Machine-learning estimates, not calculations

ML-estimated r2SCAN+rVV10 gives P3121 Se(10-10) on C2/m ZnV2O6(10-1) a work of separation of 0.25 J/m².

ML-estimated r2SCAN+rVV10 predicts that Pm-3m Na3OCl(100) on Fm-3m Xe(110) has a work of separation of 0.16 J/m².

ML-estimated r2SCAN+rVV10 gives SrPd₅(101̄0) (P6/mmm) on a Pr(0001) (P6₃/mmc) substrate a work of separation of 3.74 J/m².

ML-estimated r2SCAN+rVV10 gives Pt₃Ge(101) (I4/mcm) on a Cr₃C₂(001) (Pnma) substrate a work of separation of 4.01 J/m².

ML-estimated r2SCAN+rVV10 predicts that Dy(0001) (P6₃/mmc) on a BaAg₂(112) (Imma) substrate has a work of separation of 1.84 J/m².

ML-estimated r2SCAN+rVV10 gives the interface between Ce(001) and B-terminated aluminium diboride-structured MgB₂(101̄4) (remark: this method has passed no lab check, and failed one on pairs that react) a work of separation of 2.65 J/m².

ML-estimated r2SCAN+rVV10 predicts that Pnma CoB(001) on R-3m Ti5Al2C3(0001) has a work of separation of 5.95 J/m².

ML-estimated r2SCAN+rVV10 predicts that the interface between Mg(0001) and GeO₂(110) (rutile type) (remark: this method failed a lab check: a work of adhesion's change between two substrates) has a work of separation of 1.74 J/m².

ML-estimated r2SCAN+rVV10 gives VNi₃(001) (I4/mmm) on a TaSe₃(102̄) (P2₁/m) substrate a work of separation of 2.42 J/m².

ML-estimated r2SCAN+rVV10 predicts that Ba₂CaWO₆(001) (I4/m) on a CuFeO₂(011̄2) (R3̄m) substrate has a work of separation of 1.6 J/m².

ML-estimated r2SCAN+rVV10 gives Ni₃Sn₄(001) (C2/m) on a SiSe₂(010) (Ibam) substrate (remark: this method failed a lab check: work of separation) a work of separation of 0.46 J/m².

ML-estimated r2SCAN+rVV10 gives NbRu(111) (P4/mmm) on a Ga(001) (Cmce) substrate a work of separation of 3.95 J/m².

ML-estimated r2SCAN+rVV10 gives the interface between Au(001) and orthorhombic perovskite-structured NaTaO₃(120) (remark: this method failed a lab check: a work of adhesion's change between two substrates) a work of separation of 0.59 J/m².

ML-estimated r2SCAN+rVV10 predicts that Pd₄S(110) (P4̄2₁c) on an YZn(100) (Pm3̄m) substrate has a work of separation of 4.63 J/m².

ML-estimated r2SCAN+rVV10 gives P6/mmm TaB2(10-12) on I-42d CdGeAs2(101) (remark: this method failed a lab check: work of separation) a work of separation of 2.02 J/m².

ML-estimated r2SCAN+rVV10 gives FeCo(110) (Pm3̄m) on an Ag₂O(110) (Pn3̄m) substrate (remark: this method failed a lab check: work of separation) a work of separation of 2.64 J/m².

ML-estimated r2SCAN+rVV10 gives P21/m V2O5(001) on Pmn21 Ag3PS4(100) a work of separation of 0.38 J/m².

ML-estimated r2SCAN+rVV10 predicts that Be(101̄1) (P6₃/mmc) on a Tm(101̄0) (P6₃/mmc) substrate has a work of separation of 2.87 J/m².

ML-estimated r2SCAN+rVV10 predicts that Sr₃As₄(110) (Fdd2) on a Rb₂HgO₂(001) (I4/mmm) substrate has a work of separation of 0.34 J/m².

ML-estimated r2SCAN+rVV10 predicts that P63/mmc La(0001) on Pm-3m TiIr3(111) has a work of separation of 3.74 J/m².

ML-estimated r2SCAN+rVV10 predicts that Pd(100) (Fm3̄m) on a BaTiO₃(110) (P4mm) substrate (remark: this method failed a lab check: work of separation) has a work of separation of 1.3 J/m².

ML-estimated r2SCAN+rVV10 gives BaMoO₃(100) (Pm3̄m) on a Co₂FeAl(111) (Fm3̄m) substrate a work of separation of 3.17 J/m².

ML-estimated r2SCAN+rVV10 gives V₂AlC(0001) (P6₃/mmc) on a KLaS₂(0001) (R3̄m) substrate (remark: this method failed a lab check: work of separation) a work of separation of 0.44 J/m².

ML-estimated r2SCAN+rVV10 gives Pd₄Se(100) (P4̄2₁c) on a LiNbO₂(0001) (P6₃/mmc) substrate (remark: this method failed a lab check: work of separation) a work of separation of 1.48 J/m².

ML-estimated r2SCAN+rVV10 gives the interface between RuAl(110) and SiC(101̄0) (4H type) (remark: this method failed its lab check) a work of separation of 3.3 J/m².

ML-estimated r2SCAN+rVV10 predicts that Cu(110) (Fm3̄m) on a ZrAl₃(101) (I4/mmm) substrate has a work of separation of 3.42 J/m².

ML-estimated r2SCAN+rVV10 predicts that As₂Se₃(010) (P2₁/c) on a SnSe(010) (Cmcm) substrate has a work of separation of 0.35 J/m².

ML-estimated r2SCAN+rVV10 predicts that P3121 IrGe4(10-11) on R-3m PdCoO2(0001) has a work of separation of 4.02 J/m².

ML-estimated r2SCAN+rVV10 predicts that Pr(0001) (P6₃/mmc) on a Sc₃InN(100) (Pm3̄m) substrate has a work of separation of 1.98 J/m².

ML-estimated r2SCAN+rVV10 predicts that GaAs(111)B (F4̄3m) on a BaTe₃(100) (P4̄2₁m) substrate has a work of separation of 0.69 J/m².

ML-estimated r2SCAN+rVV10 predicts that CaAg(010) (Cmcm) on a Cu₂CdSiS₄(110) (Pmn2₁) substrate (remark: this method failed a lab check: work of separation) has a work of separation of 1.18 J/m².

ML-estimated r2SCAN+rVV10 gives P4/nmm PbBrF(001) on P-4m2 HgCdTe2(001) [zincblende (100)] a work of separation of 0.19 J/m².